Ta6Al9GaRh3Au4 (space group Pm, No. 6) was studied in ML-DFT-r2SCAN, where its elastic shear modulus equals 83 GPa.